Q: What does ML-r2SCAN shifted to the HSE06 gap give for trigonal FeSr2AsP2N (P3, No. 143)?
A: The refractive index in the long-wavelength limit is 3.30.

Q: What does ML-r2SCAN shifted to the HSE06 gap give for rhombohedral BiGd3O6 (R-3m, No. 166)?
A: The refractive index in the long-wavelength limit is 2.18.

Task: estimate the ML-r2SCAN+rVV10 shifted to the HSE06 gap result for triclinic Sn9H9ClCaP5 (P-1, No. 2).
Answer: refractive index in the long-wavelength limit 2.88

Q: What does ML-r2SCAN+rVV10 shifted to the HSE06 gap give for orthorhombic PtAlClF12 (Fmm2, No. 42)?
A: The refractive index in the long-wavelength limit is 1.61.

Q: What does ML-r2SCAN+U shifted to the HSE06 gap give for triclinic Ni3OF5 (P1, No. 1)?
A: The refractive index in the long-wavelength limit is 1.71.

Task: estimate the ML-r2SCAN+rVV10 shifted to the HSE06 gap result for rhombohedral CuBeRb2Br6 (R3, No. 146).
Answer: refractive index in the long-wavelength limit 2.18

Task: estimate the ML-r2SCAN+rVV10 shifted to the HSE06 gap result for orthorhombic Cs3BP2 (Ibam, No. 72).
Answer: refractive index in the long-wavelength limit 2.24

Q: What does ML-r2SCAN+U shifted to the HSE06 gap give for monoclinic FeLi2AsO4 (P21/c, No. 14)?
A: The refractive index in the long-wavelength limit is 1.90.

Q: What does ML-r2SCAN+rVV10 shifted to the HSE06 gap give for monoclinic Sb5H10C12N3 (P2, No. 3)?
A: The refractive index in the long-wavelength limit is 2.36.

Task: estimate the ML-r2SCAN shifted to the HSE06 gap result for neighborite (MgNaF3).
Answer: refractive index in the long-wavelength limit 1.377

Q: What does ML-r2SCAN+rVV10 shifted to the HSE06 gap give for triclinic C24H20CdN10O6 (P-1, No. 2)?
A: The refractive index in the long-wavelength limit is 1.83.

Task: estimate the ML-r2SCAN+rVV10 shifted to the HSE06 gap result for triclinic Ta8PdO2F2H10I2 (P-1, No. 2).
Answer: refractive index in the long-wavelength limit 3.07

Q: What does ML-r2SCAN shifted to the HSE06 gap give for rhombohedral La2LiNaK4F12 (R-3, No. 148)?
A: The refractive index in the long-wavelength limit is 1.437.

Task: estimate the ML-r2SCAN shifted to the HSE06 gap result for Ca2Gd2Ag13F23 (C2).
Answer: refractive index in the long-wavelength limit 1.69

Q: What does ML-r2SCAN+rVV10 shifted to the HSE06 gap give for rhombohedral Sr2AgTlBr6 (R3, No. 146)?
A: The refractive index in the long-wavelength limit is 1.86.

Task: estimate the ML-r2SCAN+rVV10 shifted to the HSE06 gap result for monoclinic GaRb3Te3 (C2/m, No. 12).
Answer: refractive index in the long-wavelength limit 2.15

Q: What does ML-r2SCAN+rVV10 shifted to the HSE06 gap give for monoclinic ScYBrCl2 (C2/m, No. 12)?
A: The refractive index in the long-wavelength limit is 2.62.

Task: estimate the ML-r2SCAN+rVV10 shifted to the HSE06 gap result for Ca9H14CdBr3NaO10 (P-1).
Answer: refractive index in the long-wavelength limit 1.72

Task: estimate the ML-r2SCAN+rVV10 shifted to the HSE06 gap result for Mn2TeSe (P63cm).
Answer: refractive index in the long-wavelength limit 2.51

Q: What does ML-r2SCAN shifted to the HSE06 gap give for trigonal UPbBa2O6 (P-3m1, No. 164)?
A: The refractive index in the long-wavelength limit is 2.14.

Q: What does ML-r2SCAN+rVV10 shifted to the HSE06 gap give for C7H11IN2O2Se (P-1)?
A: The refractive index in the long-wavelength limit is 1.85.

Task: estimate the ML-r2SCAN+rVV10 shifted to the HSE06 gap result for CsSc2O2N (P-3m1).
Answer: refractive index in the long-wavelength limit 2.26

Task: estimate the ML-r2SCAN+rVV10 shifted to the HSE06 gap result for Tl2CeAcO4 (C2/c).
Answer: refractive index in the long-wavelength limit 2.27

Task: estimate the ML-r2SCAN+rVV10 shifted to the HSE06 gap result for monoclinic Ge7H13CoN6 (P21/m, No. 11).
Answer: refractive index in the long-wavelength limit 1.91

Q: What does ML-r2SCAN+U shifted to the HSE06 gap give for rhombohedral LiAsO3 (R-3, No. 148)?
A: The refractive index in the long-wavelength limit is 1.80.

Task: estimate the ML-r2SCAN+rVV10 shifted to the HSE06 gap result for Ge6H8CdN10S2 (P1).
Answer: refractive index in the long-wavelength limit 2.00

Task: estimate the ML-r2SCAN+rVV10 shifted to the HSE06 gap result for orthorhombic SnCa3Se4 (Pmn21, No. 31).
Answer: refractive index in the long-wavelength limit 2.70

Task: estimate the ML-r2SCAN shifted to the HSE06 gap result for rhombohedral Tl6RbKSe4O12 (R3, No. 146).
Answer: refractive index in the long-wavelength limit 2.02

Q: What does ML-r2SCAN+rVV10 shifted to the HSE06 gap give for orthorhombic ScYTe2Br2 (Pmm2, No. 25)?
A: The refractive index in the long-wavelength limit is 2.49.

Q: What does ML-r2SCAN+U shifted to the HSE06 gap give for Zn2NbV3(PO4)6 (P1)?
A: The refractive index in the long-wavelength limit is 1.79.

Task: estimate the ML-r2SCAN+rVV10 shifted to the HSE06 gap result for BiSbH18C6 (P-1).
Answer: refractive index in the long-wavelength limit 1.90

Q: What does ML-r2SCAN+U shifted to the HSE06 gap give for monoclinic Al2TiBe2Si3O13 (P21/m, No. 11)?
A: The refractive index in the long-wavelength limit is 1.73.